Surrogate-model predictions for known or invented materials.

Al3Sc(111) on top of HfO2(001) (baddeleyite type); ML-r²SCAN+rVV10 with HSE06 band edges; electron barrier 1.3 eV